Estimates, from a fitted model

ML-estimated lattice parameter a [Å]:
Gd2ZnOsO6 (Fm-3m): 7.60
KBa3NbO6 (R-3c): 9.79
FePd3.8Rh1.2P (P4/mmm): 3.798
SrLaCoTe4 (I4/mmm): 7.62
CaCd5 (P6/mmm): 6.049
Ta3VTe6 (P6322): 7.64
Al4.25Sn0.75Pd4 (P-3m1): 5.531
CsVCoF6 (Fd-3m): 10.07